Machine-learning estimates, not calculations

Formula, Space group, Case, Method, Remark, Result
wurtzite GaN, -, As substituting for N with a single K interstitial as its nearest neighbour, ML-predicted HSE06, shallow levels aren't counted, transition level below conduction band (+2/+1) 3.15 eV
alpha-Al2O3, R-3c, Li_i defect and C occupying one Al site on neighbouring sites, ML-estimated HSE06, shallow levels aren't counted, distance of the 0/-2 level below the conduction band 2.58 eV
HfZrO4, Pc, "Na on Zr's site next to Si on O's site, an ordered alloy", ML-HSE06, shallow levels aren't counted, depth of the +1/-1 level below the CBM 2.1 eV
zinc-blende GaAs, -, Ti on Ga's site next to interstitial K, ML-predicted HSE06, shallow levels aren't counted, E_C − ε(+2/+1) 0.99 eV
silicon, -, S on Si's site next to interstitial Mn, ML-HSE06, shallow levels aren't counted, CBM-referenced depth of ε(+2/+1) 1.02 eV
2H-MoS2, P63/mmc, Mg on Mo's site next to Sn on Mo's site, estimated HSE06, shallow levels aren't counted, -1/-2 thermodynamic level below the CBM 0.86 eV
InGaZnO4, P2/m, "nearest-neighbour pair of the Fe_i defect and the Sn_Ga substitutional defect, an ordered alloy", ML-predicted HSE06, shallow levels aren't counted, depth of the +3/+2 level below the CBM 1.82 eV
monoclinic ZrO2, -, Be_Zr-H_i pair, ML-HSE06, shallow levels aren't counted, +2/+1 thermodynamic level below the CBM 4.77 eV
zinc-blende CdTe, F-43m, Si substituting for Te immediately neighbouring one P atom in place of a host Te atom, estimated HSE06, shallow levels aren't counted, CBM-referenced depth of ε(-1/-3) 0.45 eV
monoclinic HfO2, P21/c, As_O substitutional defect adjacent to one Y atom in place of a host Hf atom, ML-predicted HSE06, shallow levels aren't counted, +4/+2 transition level relative to the CBM (downward) 3.75 eV
beta-Si3N4, -, O at a N site next to Zr substituting for Si, ML-HSE06, shallow levels aren't counted, E_C − ε(-1/-3) 1.14 eV
wurtzite AlN, P63mc, B at an Al site next to Te at a N site, estimated HSE06, shallow levels aren't counted, CBM-referenced depth of ε(0/-1) 0.35 eV
beta-Ga2O3, C2/m, nearest-neighbour configuration of the H interstitial and the Li_i defect, ML-predicted HSE06, shallow levels aren't counted, +2/0 transition level relative to the CBM (downward) 0.12 eV
α-quartz SiO2, -, nearest-neighbor pair of a nitrogen atom at an interstitial site and magnesium substituting for silicon, estimated HSE06, shallow levels aren't counted, E_C − ε(-2/-3) 1.9 eV